Estimated by a model fitted to DFT

formula  symmetry  case  functional  remark  result
cubic InP  F-43m  F interstitial defect adjacent to a Na substitutional on In  surrogate HSE  shallow levels aren't counted  transition level below conduction band (-2/-3) 0.24 eV
quartz-type GeO2  -  Co interstitial defect adjacent to a Sc substitutional on Ge  ML-HSE  shallow levels aren't counted  transition level below conduction band (+1/0) 2.33 eV
monoclinic HfO2  P21/c  Na on Hf's site next to interstitial N  ML-predicted HSE  shallow levels aren't counted  transition level below conduction band (-1/-2) 2.88 eV
zinc-blende GaP  F-43m  S on P's site next to Ti on Ga's site  surrogate HSE  shallow levels aren't counted  transition level below conduction band (+2/+1) 1.92 eV
zinc-blende GaSb  -  F substitutional on Sb adjacent to a C substitutional on Ga  ML-HSE  shallow levels aren't counted  transition level below conduction band (+1/0) 0.26 eV
α-quartz SiO2  P3221  vacancy of Si next to interstitial Na  ML-predicted HSE  shallow levels aren't counted  transition level below conduction band (+1/0) 5.64 eV
diamond cubic Si  -  Mn interstitial defect adjacent to substitutional P  estimated HSE  shallow levels aren't counted  transition level below conduction band (+1/0) 0.27 eV
monoclinic ZrO2  P21/c  Na interstitial defect adjacent to a Ta substitutional on Zr  ML-HSE  shallow levels aren't counted  transition level below conduction band (+2/+1) 0.87 eV
wurtzite ZnO  P63mc  N on O's site next to P on O's site  ML-predicted HSE  shallow levels aren't counted  transition level below conduction band (0/-1) 0.43 eV
α-Al2O3  R-3c  vacant Al site adjacent to a Sc substitutional on Al  ML-estimated HSE  shallow levels aren't counted  transition level below conduction band (-1/-2) 6.3 eV
cubic Y2O3  Ia-3  Cl on O's site next to Cl on O's site  ML-HSE  shallow levels aren't counted  transition level below conduction band (+1/0) 0.82 eV
zircon-type HfSiO4  -  Fe interstitial defect adjacent to a W substitutional on Si  ML-HSE  shallow levels aren't counted  transition level below conduction band (+2/+1) 3.6 eV
ZnTe (zinc telluride)  F-43m  Ti substitutional on Zn adjacent to a N substitutional on Te  ML-predicted HSE  shallow levels aren't counted  transition level below conduction band (0/-1) 1.13 eV
beta-Si3N4  -  Sr substitutional on Si adjacent to a Ga substitutional on N  ML-predicted HSE  shallow levels aren't counted  transition level below conduction band (-2/-4) 0.4 eV
4H-SiC  -  S substitutional on C adjacent to an Ag substitutional on C  estimated HSE  shallow levels aren't counted  transition level below conduction band (0/-1) 1.14 eV
tetragonal rutile SnO2  -  Sr substitutional on Sn adjacent to a Ge substitutional on Sn  surrogate HSE  shallow levels aren't counted  transition level below conduction band (+2/+1) 2.75 eV
cubic BN  -  Ti substitutional on B adjacent to a Sn substitutional on B  estimated HSE  shallow levels aren't counted  transition level below conduction band (+1/0) 1.75 eV
cubic In2O3  -  Ni interstitial defect adjacent to an As substitutional on O  ML-estimated HSE  shallow levels aren't counted  transition level below conduction band (+1/0) 0.05 eV
diamond (C)  -  substitutional Sb adjacent to substitutional Mg  ML-estimated HSE  shallow levels aren't counted  transition level below conduction band (+1/0) 2.12 eV
fluorite CeO2  -  C interstitial defect adjacent to a Ba substitutional on Ce  surrogate HSE  shallow levels aren't counted  transition level below conduction band (-3/-4) 0.06 eV
CaF2  Fm-3m  Na on Ca's site next to Sn on Ca's site  ML-predicted HSE  shallow levels aren't counted  transition level below conduction band (-2/-3) 0.69 eV
wurtzite AlN  P63mc  Li substitutional on Al adjacent to a Ga substitutional on N  estimated HSE  shallow levels aren't counted  transition level below conduction band (+3/+2) 4.24 eV
wurtzite GaN  P63mc  interstitial C next to interstitial F  ML-estimated HSE  shallow levels aren't counted  transition level below conduction band (+1/0) 1.32 eV
diamond-cubic Ge  -  substitutional In adjacent to substitutional Al  ML-estimated HSE  shallow levels aren't counted  transition level below conduction band (-1/-2) 0.38 eV